Machine-learning estimates for known or invented materials.

CuYBaSe3 [P21/m, monoclinic], H interstitial (H_i) | an ML model of the study of a defect (r2SCAN, against HSE06's band edges) (remark: further charges may be stable) | defect formation energy at mid-gap under the most favorable growth conditions 1.73 eV
GaBeTe2 [I-42d, tetragonal], vacancy on the Be sublattice (V_Be) | an ML model of the study of a defect (r2SCAN+rVV10, against HSE06's band edges) (remark: further charges may be stable) | defect formation energy at mid-gap under the most favorable growth conditions 0.04 eV
SnSr4Te5 [P-3m1, trigonal], Sr antisite on the Sn site (Sr_Sn), defect formation energy minimized over growth conditions | ML-r2SCAN+rVV10 with HSE06 band edges (remark: further charges may be stable) | ΔHf (EF = E_VBM + Eg/2) -0.08 eV
orthorhombic lead zirconate, Cu interstitial (Cu_i) | an ML model of the study of a defect (r2SCAN, against HSE06's band edges) (remark: further charges may be stable) | defect formation energy at mid-gap under the most favorable growth conditions 1.65 eV
Cd4Mg4Te7S [I41/amd, tetragonal], vacancy on the Mg sublattice (V_Mg), defect formation energy minimized over growth conditions | ML-r2SCAN+rVV10 with HSE06 band edges (remark: further charges may be stable) | ΔHf (EF = E_VBM + Eg/2) 1.07 eV
SnMgAg2S4 [I-4, tetragonal], Sn antisite on the Mg site (Sn_Mg), defect formation energy minimized over growth conditions | ML-r2SCAN with HSE06 band edges (remark: further charges may be stable) | ΔHf (EF = E_VBM + Eg/2) 0.87 eV
C10H7BrN2O2 [P-1, No. 2], substitutional Tl on the N site | an ML model of the study of a defect (r2SCAN+rVV10, against HSE06's band edges) (remark: further charges may be stable) | defect formation energy at mid-gap under the most favorable growth conditions 2.51 eV
NdKS2 [R-3m, rhombohedral], O-for-S substitution (O_S), defect formation energy minimized over growth conditions | ML-r2SCAN+rVV10 with HSE06 band edges (remark: further charges may be stable) | ΔHf (EF = E_VBM + Eg/2) 0.84 eV
RbBS3 [P21/c], Sc on S's site, in the growth that favours it most | ML-r2SCAN with HSE06 band edges (remark: further charges may be stable) | ΔHf (EF = E_VBM + Eg/2) 4.26 eV
CuSnSeF [P4/nmm, tetragonal], vacancy on the Sn sublattice (V_Sn), defect formation energy minimized over growth conditions | ML-r2SCAN with HSE06 band edges (remark: further charges may be stable) | ΔHf (EF = E_VBM + Eg/2) -0.43 eV
dicesium disulfide (Cs2S2) [Immm, orthorhombic], H interstitial (H_i) | an ML model of the study of a defect (r2SCAN+rVV10, against HSE06's band edges) (remark: further charges may be stable) | defect formation energy at mid-gap under the most favorable growth conditions 0.87 eV
Ca2GeP2 [P21/c], interstitial H, in the growth that favours it most | ML-r2SCAN with HSE06 band edges (remark: further charges may be stable) | ΔHf (EF = E_VBM + Eg/2) 1.23 eV